However they are worded, all statements below give machine-learned estimates of the named method's results, not calculations or measurements. Some random noise has been added.

At the ML-HSE06 level, the stepwise interstitial binding energy for an extra Pd atom between lattice sites attached to a vacancy decorated with three Te on adjacent substitutional sites in germanium (remark: all defects neutral) is 1.41 eV.
With ML-HSE06, the pairing energy (isolated neutral defects minus neutral pair, positive if bound) for silicon containing Be on a host lattice site and one Sb atom in place of a host Si atom as nearest neighbours is 1.8 eV.
The entry for the N-on-Si substitution paired with Ge on a host lattice site at nearest-neighbour distance in Si records the ML-HSE06 pair binding energy (neutral charge states, negative if unbound) as about 0.5 eV.
The stepwise interstitial binding energy for silicon containing interstitial Zr attached to the vacancy-centred Ge4V cluster (remark: all defects neutral), according to ML-HSE06, is 2.9 eV.
Estimated attachment energy (one extra neutral interstitial joining a neutral cluster, positive if bound) for a vacancy decorated with two Be on adjacent substitutional sites in germanium after capturing an extra vanadium atom between lattice sites (ML-HSE06): 2.5 eV.
For a defect pair in SiGe (F-43m) with an extra H atom between lattice sites next to the Nb_i defect, the ML-HSE06 neutral-state binding energy is 1.19 eV.
Our ML-HSE06 estimate of the trap binding energy (last interstitial only, all species neutral, positive if trapped) for the C_i defect held at a vacancy whose nearest neighbours include two P in Ge is 3.2 eV.
For a system consisting of the vacancy-centred SB3V cluster in silicon (remark: all defects neutral), the ML-HSE06 total binding energy is 4.6 eV.
The ML-HSE06 number for the association energy (energy released on pairing, with all species neutral) of the 1NN complex of the Zn_i defect with In on the Si sublattice in SiGe, ordered as zinc blende (the real alloy is random) is about 1.6 eV.
Within ML-HSE06, the association energy (energy released on pairing, with all species neutral) for the 1NN complex of an interstitial N atom with the Ta_Si substitutional defect in silicon comes to about 2.8 eV.
System: Te on the Si sublattice next to one Ti atom in an interstitial position in silicon; functional: ML-HSE06; pair binding strength (energy by which the neutral pair lies below its separate neutral constituents): 0.6 eV.
Our ML-HSE06 estimate of the pair dissociation energy (energy needed to split the neutral pair into isolated neutral defects) for the nearest-neighbour configuration of one S atom in an interstitial position and Te occupying one Si site in silicon is 1.1 eV.
Q: What is the ML-HSE06 interstitial trapping energy (energy before capture minus energy after, neutral charge states throughout) for the Ta interstitial bound to a vacancy with three Ga on neighbouring lattice sites in germanium? A: 2.6 eV.
Estimated binding energy (separated minus paired, all defects neutral) for substitutional Nb on the Ge site paired with Ni occupying one Ge site at nearest-neighbour distance in SiGe, ordered as zinc blende (the real alloy is random) (ML-HSE06): 1.97 eV.
Property: binding energy (energy released when two neutral defects form a neutral pair); system: Sn on a host lattice site as a nearest neighbour of one Fe atom in place of a host Si atom in Si (Fd-3m); ML-HSE06 value: 0.43 eV.
